Output of a DFT surrogate

| formula | space group | system | theory | result |
|---|---|---|---|---|
| BeAlAsS | R3m, rhombohedral | - | ML-r²SCAN | effective mass of conduction electrons within the a–b plane 0.35 m_0 |
| Ba3CaZn12Ir6Rh | P21/c | - | ML-r²SCAN | bulk resistivity times mean free path along the axis where the product is largest 56 ×10⁻¹⁶ Ω m² |
| perovskite PrScO₃ | - | - | ML-r²SCAN | C12 120 GPa |
| SrPr₂ZnO₅ | I4/mcm, tetragonal | at 300 kelvin | ML-r²SCAN | lattice thermal conductivity along the c axis 2.36 W m⁻¹ K⁻¹ |